# ML estimates for possibly hypothetical materials

ML-r2SCAN predicts that the indium tungsten oxide In₂WO₆ in #19 has a phonon free energy Fph(1000 K) of -222 meV atom⁻¹. ML-r2SCAN+rVV10 predicts that KErSiS4 in Cm has a phonon free energy Fph(1000 K) of -350 meV atom⁻¹. ML-r2SCAN+rVV10 gives AgInSe2 in P-4m2 a phonon free energy Fph(1000 K) of -516 meV atom⁻¹. ML-r2SCAN predicts that the indium molybdenum vanadium oxide InMoVO₆ in #102 has a phonon free energy Fph(1000 K) of -201 meV atom⁻¹. ML-r2SCAN predicts that As₃Sb₂Si₁₅V₆₀ in #47 has a phonon free energy Fph(1000 K) of -282 meV atom⁻¹. ML-r2SCAN predicts that Cu₂O₂Se₂Sr₂Zn in #139 has a phonon free energy Fph(1000 K) of -410 meV atom⁻¹. ML-r2SCAN predicts that the strontium calcium hydride SrCa₇H₁₆ in #148 has a phonon free energy Fph(1000 K) of -86 meV atom⁻¹. ML-r2SCAN gives Gd₄K₃La₃Na₃Nb₃O₂₁ in #2 a phonon free energy Fph(1000 K) of -273 meV atom⁻¹.